Estimated by a model fitted to DFT

The (Re_Hf + Sr_Hf) complex in monoclinic hafnium dioxide was studied in ML-HSE (remark: shallow levels aren't counted), where its (3+/1+) CTL above the VBM equals 0.48 eV.
Within ML-HSE, P on C's site next to Sr on C's site in 4H-SiC (space group P63mc) (remark: shallow levels aren't counted) is found to have a (0/1−) CTL above the VBM of 2.01 eV.
Within ML-HSE, the (C_Zn + Ga_O) complex in zinc monoxide (ZnO) (remark: shallow levels aren't counted) is found to have a (3+/1+) CTL above the VBM of 0.88 eV.
The (Fe_i + H_i) complex in theta-aluminium oxide was studied in ML-estimated HSE (remark: shallow levels aren't counted), where its (4+/3+) CTL above the VBM equals 0.25 eV.
The (Bi_C + F_C) complex in diamond (carbon) was studied in ML-estimated HSE (remark: shallow levels aren't counted), where its (2+/1+) CTL above the VBM equals 0.87 eV.
The (B_Si + O_i) complex in α-quartz silicon(IV) oxide was studied in estimated HSE (remark: shallow levels aren't counted), where its (0/1−) CTL above the VBM equals 3.25 eV.
The (F_O + P_Zr) complex in monoclinic zirconium oxide (space group P2_1/c, No. 14) was studied in ML-predicted HSE (remark: shallow levels aren't counted), where its (0/2−) CTL above the VBM equals 4.67 eV.
Within surrogate HSE, the (P_O + F_i) complex in beta-gallia (remark: shallow levels aren't counted) is found to have a (5+/4+) CTL above the VBM of 0.77 eV.
The (Hf_Zr + Ta_Hf) complex in hafnium zirconate (HfZrO4) (space group Pc, No. 7) (chemically ordered alloy) was studied in surrogate HSE (remark: shallow levels aren't counted), where its (4−/5−) CTL above the VBM equals 5.51 eV.
The (P_Ga + F_i) complex in gallium mononitride (GaN) was studied in ML-estimated HSE (remark: shallow levels aren't counted), where its (1+/1−) CTL above the VBM equals 3.17 eV.
A nitrogen substitutional next to vanadium in an interstitial position in elemental silicon (Si) was studied in ML-estimated HSE (remark: shallow levels aren't counted), where its (1+/0) CTL above the VBM equals 0.54 eV.